γ-LiAlO2-type LiAlO₂(100) covered by In(101); ML-r2SCAN+rVV10 (remark: this method failed a lab check); ideal work of separation (W_sep) 0.36 J/m²
Ti4Fe4Ag3Sn4 [P-43m]; ML-r2SCAN; predicted band-gap energy 0.00 eV